At the ML-r2SCAN meta-GGA level, the a-ZrO₂/Ga₃Cd interface (remark: a learned potential made the glass) shows an ideal work of separation with unrelaxed surfaces of 0.69 J/m^2.

According to ML-r2SCAN+rVV10, R3̄m Ba₃As₂O₈ (011̄5) covered by P4/mmm TiAlN₂ (001) [rock salt (100)] (remark: this method failed a lab check) has an interfacial work of separation of 1.27 J/m^2.